# Machine-learning estimates for real and hypothetical materials (not first-principles results)

[ML-DFT (r2SCAN)] calcium tantalum nitride (CaTaN2) in P6_3/mmc, No. 194: mean sound speed = 4.53 km/s
[ML-DFT (r2SCAN)] La2Ag6GaP in R-3m: mean sound speed = 1.94 km/s
[ML-DFT (r2SCAN)] SrLaGa2GeP2Pt in C2/m: mean sound speed = 2.65 km/s
[ML-DFT (r2SCAN)] Ba4PdPt3 intermetallic in Pmm2, No. 25: mean sound speed = 1.61 km/s
[ML-r2SCAN+U] barium gadolinium cobalt oxide (Ba2Gd2Co4O11) in P2/m, No. 10: mean sound speed = 3.68 km/s
[ML-DFT (r2SCAN)] barium strontium gadolinium oxide (BaSrGd2O5) in P4mm, No. 99: mean sound speed = 2.87 km/s
[ML-DFT (r2SCAN)] yttrium bismuth selenide (Y3Bi2Se) in P-3m1, No. 164: mean sound speed = 2.59 km/s
[ML-DFT (r2SCAN)] Ti2PtAg2AuZn2 in P-4m2, No. 115: mean sound speed = 1.74 km/s
[ML-DFT (r2SCAN)] Mn9Cu3Ag12Ge2P6 in C2, No. 5: mean sound speed = 2.30 km/s
[ML-r2SCAN+rVV10] La8GeGa3Te4 in R-3m, No. 166: mean sound speed = 2.33 km/s
[ML-DFT (r2SCAN)] Hf3PdSb2P2 in R3m: mean sound speed = 2.46 km/s
[ML-DFT (r2SCAN)] Nb6GeGa in Pm-3, No. 200: mean sound speed = 2.90 km/s
[ML-DFT (r2SCAN)] Sr2Gd16Sc6Ir4O3 in P4/nmm: mean sound speed = 2.17 km/s
[ML-r2SCAN+rVV10] thallium silver gold chloride (Tl2AgAuCl6) in I4/mmm, No. 139: mean sound speed = 1.56 km/s
[ML-r2SCAN+U] thorium titanium vanadium sulfide (ThTiV4S8) in R-3, No. 148: mean sound speed = 3.53 km/s
[ML-DFT (r2SCAN)] titanium hafnium tin carbide (TiHfSnC) in P-3m1, No. 164: mean sound speed = 3.63 km/s